# Values estimated by a neural network

We ran ML-r2SCAN meta-GGA on a dilute Ag solute in Al in Fm-3m and found that its solution energy relative to the elemental solute is 0.2 eV.